Estimates for ideal, clean interfaces

{"formula": "Pnma Pt2Ge3(100) on Pa-3 PtAs2(110)", "xc": "surrogate r2SCAN+rVV10", "remark": "this method failed a lab check: work of separation", "work of separation W_sep [J m⁻²]": 2.25}